Formula	Symmetry	Method	Remark	Result
amorphous Ge<sub>0.1</sub>Se<sub>0.05</sub>S<sub>0.85</sub>	-	ML-r²SCAN+rVV10	a learned potential made the glass	ρ 2.31 g cm⁻³
BaSrMg4O6	Immm	ML-r²SCAN	-	static dielectric constant ε<sub>0</sub> 15.4